Learned estimates of DFT results for possibly hypothetical materials (not first-principles results):

Formula	Space group	System	Functional	RPBE E<sub>ad</sub>(CO) [eV]
Ce7Zr14Cr3C8N16	C2/m	(001) surface	ML-RPBE	-1.2